compound & symmetry & system & theory & remark & transition level above valence band (0/-1) [eV] \\
\hline
ZnS & No. 186 & Br on the S site (Br$_{\mathrm{S}}$) & ML-HSE06 & further charges may be stable & 3.5 \\
monoclinic Ba$_{2}$TiO$_{4}$ & - & N on the O site (N$_{\mathrm{O}}$) & ML-HSE06 & further charges may be stable & 2.6 \\
CaZrSiO$_{5}$ & No. 15 & Al on the Si site (Al$_{\mathrm{Si}}$) & ML-HSE06 & further charges may be stable & 0.9 \\
Fe$_{3}$Mo$_{4}$O$_{16}$F & No. 2 & Nb on the Mo site (Nb$_{\mathrm{Mo}}$) & ML-HSE06 & further charges may be stable & 1.1 \\
Be$_{2}$SnSiAs$_{4}$ & No. 82 & O on the As site (O$_{\mathrm{As}}$) & ML-HSE06 & further charges may be stable & 0.6 \\
InAl$_{3}$N$_{4}$ & No. 31 & Al interstitial (Al$_{\mathrm{i}}$) & ML-HSE06 & further charges may be stable & 3.9 \\
BrLaO$_{4}$ & No. 88 & P on the O site (P$_{\mathrm{O}}$) & ML-HSE06 & further charges may be stable & 3.1 \\
Be$_{2}$GeSiAs$_{4}$ & No. 82 & O on the As site (O$_{\mathrm{As}}$) & ML-HSE06 & further charges may be stable & 0.7 \\